ML estimates for materials that may not exist (not calculations).

According to ML-r2SCAN meta-GGA, tetragonal magnesium copper arsenide MgCu2As2 in I4/mmm has a vibrational Helmholtz energy A_vib at 50 K of 25.0 meV atom⁻¹.
According to ML-r2SCAN+rVV10, trigonal cesium erbium iodide Cs3Er2I9 in P-3m1 has a vibrational Helmholtz energy A_vib at 50 K of 9.0 meV atom⁻¹.
At the ML-r2SCAN meta-GGA level, cubic intermetallic HfCa3 in Pm-3m shows a vibrational Helmholtz energy A_vib at 50 K of 20.4 meV atom⁻¹.
According to ML-r2SCAN meta-GGA, orthorhombic niobium vanadium indium telluride NbV7In8Te32 in Imma has a vibrational Helmholtz energy A_vib at 50 K of 19.7 meV atom⁻¹.
According to ML-r2SCAN meta-GGA, tetragonal C1 O3 Ti1 in P4mm has a vibrational Helmholtz energy A_vib at 50 K of 98.8 meV atom⁻¹.
At the ML-r2SCAN meta-GGA level, orthorhombic zinc gold oxide ZnAu2O4 in Fddd shows a vibrational Helmholtz energy A_vib at 50 K of 61.3 meV atom⁻¹.
According to ML-r2SCAN+rVV10, orthorhombic potassium tritelluride (K2Te3) in Pnma has a vibrational Helmholtz energy A_vib at 50 K of 14.6 meV atom⁻¹.
At the ML-r2SCAN meta-GGA level, monoclinic H1 La1 O5 S1 in P21/c shows a vibrational Helmholtz energy A_vib at 50 K of 112.7 meV atom⁻¹.